These calculated values have been blurred a little, so none is exact

approximate HSE06 gives the Al-F pair (AlHf–FO) in polar orthorhombic hafnium oxide (#29) a complex binding energy ((Al(Hf)-F(O))^× from Al(Hf)′ + F(O)^•, isolated defects minus complex) of 1.11 eV.
approximate r2SCAN gives vacancy-mediated O diffusion on the Si sublattice in silicon carbide (#186) (4H, q = 0, unpaired electrons: 2) (remark: In r2SCAN the search met a form with two or more host atoms on other elements' sites, 5.6 eV under the path's top; The r2SCAN search in 96 sites also met a path whose top is at only about 6.6 eV; If the spin changes on the way, to 0 unpaired electrons, the barrier in r2SCAN could be as low as 5.44 eV; If the spin changes on the way, to 0 unpaired electrons, the barrier in HSE06 could be as low as 5.82 eV, or lower if opposite spins part; In r2SCAN, in the smaller cell, this record's own spin lies at only 6.23 eV at the highest saddle of the path with 0 unpaired electrons) a (0 0 1) in-plane migration barrier of 8.06 eV.
approximate HSE06 gives Li on Ga's site next to S on N's site in wurtzite GaN (P63mc) a (0/1+) level relative to the valence band maximum of 0.17 eV.